Task: estimate the ML-r²SCAN+rVV10 on a learned potential's paths result for interstitial Se (Se_i) diffusion in Ba2 Se4 Zr1 [I4/mmm, No. 139] (path: the easiest).
Answer: migration energy barrier 0.4 eV

Task: estimate the ML-r²SCAN on a learned potential's paths result for interstitial Si (Si_i) diffusion in Ba1 K3 Si8 [P6/mmm, No. 191] (path: the easiest).
Answer: migration energy barrier 0.7 eV

Task: estimate the ML-r²SCAN+rVV10 on a learned potential's paths result for interstitial Ge (Ge_i) diffusion in Ge1 Mg2 S1 Se2 [Fm-3m, No. 225] (ion charge: 2, path: the easiest).
Answer: migration energy barrier 0.5 eV

Q: What does ML-HSE06 on a learned potential's paths give for interstitial O (O_i) diffusion in I2 O4 Sr1 [Cmcm, No. 63] (ion charge: -2, path: the easiest)?
A: The migration energy barrier is 0.7 eV.

Q: What does ML-r²SCAN on a learned potential's paths give for Vac_Cu migration in Cu3 O1 Sn1 [Pm-3m, No. 221] (ion charge: 2, path: the easiest)?
A: The migration energy barrier is 0.3 eV.

Q: What does ML-r²SCAN on a learned potential's paths give for Zn migration by the vacancy mechanism in TaZn2 [P63/mmc] (path: the easiest)?
A: The migration energy barrier is 0.7 eV.

Q: What does ML-HSE06 on a learned potential's paths give for Vac_Sr migration in Co6 Cr1 O18 Sc1 Sr6 [R-3, No. 148] (ion charge: 2, path: the easiest)?
A: The migration energy barrier is 1.9 eV.

Task: estimate the ML-r²SCAN on a learned potential's paths result for Vac_Zn migration in Mg1 O16 S16 Zn31 [C2, No. 5] (ion charge: 3, path: the easiest).
Answer: migration energy barrier 1.0 eV